Formula & Symmetry & Case & Method & 100 × τ$_{4ph}$⁻¹/τ$_{total}$⁻¹ for heat-carrying modes \\
\hline
orthorhombic Dy$_2$TiO$_5$ & - & at 300 K & ML-r2SCAN & 3.43 \\
Sm$_7$Y$_2$Lu$_7$O$_{24}$ & C2/c, #15 & at 300 K & ML-r2SCAN & 4.20 \\
Ag$_5$Si$_2$F$_{13}$ & C2/m, #12 & at 300 K & ML-r2SCAN & 28.5 \\
CaY2Se4 & Pnma & at 300 K & ML-r2SCAN & 7.8 \\
LaZnPO & R$\bar{3}$m, #166 & at 300 K & ML-r2SCAN & 5.02 \\
PbFe$_2$(AsO$_4$)$_2$(OCs)$_2$ & Pbcn, #60 & at 300 K & ML-r²SCAN+U & 18.9 \\
Er$_2$GeO$_5$ & P$\bar{1}$, #2 & at 300 K & ML-r2SCAN & 6.0 \\
ZnPtTeO$_6$ & P312, #149 & at 300 K & ML-r2SCAN & 8.6 \\
CeAgZnSe$_2$ & P$\bar{1}$, #2 & at 300 K & ML-r2SCAN & 16.8 \\
Al$_{12}$C$_5$S$_8$ & I$\bar{4}$, #82 & at 300 K & ML-r²SCAN+rVV10 & 3.45 \\
FeSiS$_3$ & P$\bar{3}$1m, #162 & at 300 K & ML-r²SCAN+rVV10 & 6.2 \\
RbAlS$_2$ & P2$_1$/c, #14 & at 300 K & ML-r²SCAN+rVV10 & 19.0 \\
Mg$_8$Hg$_3$OsS$_{12}$ & P1, #1 & at 300 K & ML-r2SCAN & 18.0 \\
RbLiZn$_2$S$_3$ & P4$_2$/mnm, #136 & at 300 K & ML-r2SCAN & 13.6 \\
Sn$_{40}$Se$_{35}$S$_3$O$_2$ & P2$_1$, #4 & at 300 K & ML-r²SCAN+rVV10 & 11.6 \\
NaNiFeF$_6$ & P$\bar{3}$1c, #163 & at 300 K & ML-r²SCAN+U & 10.6 \\
CaBrF & P4/nmm & at 300 K & ML-r²SCAN+rVV10 & 11.6 \\
C$_2$PdCl$_6$ & P2$_1$/c, #14 & at 300 K & ML-r²SCAN+rVV10 & 22.3 \\
NiLuO(PO$_4$) & P2$_1$/c, #14 & at 300 K & ML-r²SCAN+U & 7.4 \\
RbRh(SO4)2 & C2/m & at 300 K & ML-r2SCAN & 32.4 \\
NaNbO3 & R-3c & at 300 K & ML-r2SCAN & 16.4 \\
La$_2$Al$_3$Ga$_3$B$_8$O$_{24}$ & P$\bar{1}$, #2 & at 300 K & ML-r2SCAN & 4.89 \\
NbCoO(PO$_4$) & P2$_1$/c, #14 & at 300 K & ML-r²SCAN+U & 7.9 \\
In$_2$UN$_4$ & R3, #146 & at 300 K & ML-r2SCAN & 4.72 \\
Mn$_2$Ge$_3$O$_5$ & P1, #1 & at 300 K & ML-r²SCAN+rVV10 & 12.2 \\
CaZr$_3$Mo$_3$N$_2$O$_9$ & Cm, #8 & at 300 K & ML-r2SCAN & 4.53 \\
NaMnAgBrCl$_3$ & Cmc2$_1$, #36 & at 300 K & ML-r²SCAN+U+rVV10 & 21.0 \\
chalcopyrite BeSnN$_2$ & - & at 300 K & ML-r2SCAN & 2.16 \\
Cs3FeS3 & P21/c & at 300 K & ML-r²SCAN+rVV10 & 17.3 \\
ZrAl2TeO8 & Cmmm & at 300 K & ML-r²SCAN+U & 4.33 \\
Zn$_2$CdCo$_{12}$Ni$_3$O$_{24}$ & P2$_1$, #4 & at 300 K & ML-r²SCAN+U & 3.61 \\
CPONCl$_2$ & P2$_1$/c, #14 & at 300 K & ML-r2SCAN & 28.5 \\